Machine-learning estimates, not calculations

We ran estimated HSE06 on the Be_Zn-F_O complex in InGaZnO4 [P2/m] (an ordered alloy) and found that its charge-conserving binding energy for Be_Zn(0) + F_O(+1) → Be_Zn–F_O(+1) is 0.3 eV. We ran ML-HSE06 on the 1NN complex of the Ti-on-Hf substitution with substitutional Sb on the Hf site in HfZrO4 [Pc] (an ordered alloy) and found that its binding energy with pair and constituents neutral is 0.77 eV.